# A fitted model's guesses (not simulated directly)

With ML-r2SCAN meta-GGA, we obtain for the (102) surface of Ta4AlBi2 [I4/mcm] a specific surface energy of 1.3 J/m^2.
With ML-r2SCAN meta-GGA, we obtain for the (100) surface of Ca2PN3 [P42/mnm] a specific surface energy of 1.1 J/m^2.
Calculations on the (111) surface of InTlSn [P4/nmm] with ML-r2SCAN+rVV10 yield a specific surface energy of 0.5 J/m^2.
Calculations on the (111) surface of Cs2TeSePo [Cc] with ML-r2SCAN+rVV10 yield a specific surface energy of 0.3 J/m^2.
With ML-r2SCAN meta-GGA, we obtain for a Pu4KO12(113) slab [Fmmm] a specific surface energy of 0.5 J/m^2.
Calculations on a Be2Cu2GeO5(112) slab [Ibam] with ML-r2SCAN meta-GGA yield a specific surface energy of 0.9 J/m^2.
Calculations on an AlCo2Sc8(001) slab [C2/m] with ML-r2SCAN meta-GGA yield a specific surface energy of 1.3 J/m^2.
Calculations on an ordered InTe0.5Se2.5(100) slab [Cmcm] with ML-r2SCAN+rVV10 yield a specific surface energy of 0.2 J/m^2.
With ML-r2SCAN meta-GGA, we obtain for a HgMgGe2As4(211) slab [I-4] a specific surface energy of 0.6 J/m^2.
With ML-r2SCAN meta-GGA, we obtain for an InCsS2(001) slab [C2/c] a specific surface energy of 0.2 J/m^2.
With ML-r2SCAN meta-GGA, we obtain for a RaH2O(011) slab [Pbcm] a specific surface energy of 0.4 J/m^2.
With ML-r2SCAN meta-GGA, we obtain for the (111) surface of Mg6Bi2SbN [Fm-3m] a specific surface energy of 0.7 J/m^2.
With ML-r2SCAN+rVV10, we obtain for a MnAs2(012) slab [I212121] a specific surface energy of 0.7 J/m^2.
With ML-r2SCAN meta-GGA, we obtain for the (100) surface of NaTl3Cr2V2Cl12 [P1] a specific surface energy of 0.1 J/m^2.
Calculations on a Pt2Ni5Cd6MnSc8(5-4-13) slab [R-3] with ML-r2SCAN meta-GGA yield a specific surface energy of 1.4 J/m^2.
With ML-r2SCAN meta-GGA, we obtain for a EuSc4GePd3Au2(331) slab [Fm-3m] a specific surface energy of 1.2 J/m^2.
With ML-r2SCAN meta-GGA, we obtain for a NaBaSeReO6(010) slab [Cm] a specific surface energy of 0.4 J/m^2.
Calculations on the (010) surface of CoNiIr [Imm2] with ML-r2SCAN meta-GGA yield a specific surface energy of 2.4 J/m^2.
With ML-r2SCAN+rVV10, we obtain for an Au2SiTe(11-22) slab [P-6m2] a specific surface energy of 0.4 J/m^2.
Calculations on a CrCaAsO(102) slab [P4/nmm] with ML-r2SCAN meta-GGA yield a specific surface energy of 0.9 J/m^2.
Calculations on a NiGeN2(10-10) slab [P63/mmc] with ML-r2SCAN meta-GGA yield a specific surface energy of 1.4 J/m^2.
With ML-r2SCAN meta-GGA, we obtain for a RhNiY2(310) slab [Fm-3m] a specific surface energy of 1.4 J/m^2.
With ML-r2SCAN+rVV10, we obtain for the (21-30) surface of BiAlO2 [P63/mmc] a specific surface energy of 1.2 J/m^2.
Calculations on the (11-23) surface of Y2MnNi3 [R-3m] with ML-r2SCAN meta-GGA yield a specific surface energy of 1.5 J/m^2.